Approximate values: calculated results with some random noise added.

System: the niobium digermanide/β-Ga₂O₃(-201) contact (remark: this method failed its lab check); functional: approximate r²SCAN with HSE06 band edges; hole barrier: about 3.83 eV.
For a system consisting of Fe_Ga-S_O in monoclinic gallium oxide, the approximate r2SCAN meta-GGA metastable transition level above valence band (+2/+1) is about 0.48 eV.
Within approximate r2SCAN meta-GGA, the energy relative to the main interface site (in place of Si, in the first atomic layer of Si) for Mg in place of Ge or Si at the interface of Si0.5Ge0.5 on Si(111) (1.95×10¹⁴ per cm²) (remark: the alloy is an ordered stand-in) comes to 0.34 eV.
The value we adopt for the approximate HSE06 hybrid DFT binding energy (positive if they attract) (between neutral defects) of Sb on Ge's site next to interstitial H in diamond-cubic Ge (Fd-3m) is about 1.1 eV.
In this work, the segregation energy per defect for a Σ27(115) grain boundary in Co with substitutional Si at the tight site at the approximate LDA (VASP, mesh ang: 32) level is -0.02 eV.
The transition level above valence band (-1/-3) obtained with approximate PBE0 for P on Si's site next to a vacancy of O in ZrSiO4 (I41/amd) is 5.91 eV.
The electron barrier from the lower sheet into the upper that approximate r²SCAN+rVV10 with HSE06 band edges assigns to a vertical yttrium oxyiodide/molybdenum ditelluride heterostructure of monolayers is about 1.4 eV.
For Hf_Al-V_O in rhombohedral lanthanum aluminate, the transition level above valence band (+3/+2) expected from approximate HSE06 hybrid DFT is about 2.90 eV.
Note on V_Mg-mediated Zn_Mg diffusion in magnesium oxide (MgO) (q = -2) (remark: 1 of the search's elastic bands or relaxations gave no result, which could hide a lower path): migration barrier (in all three dimensions) with approximate r2SCAN meta-GGA is about 2.32 eV.
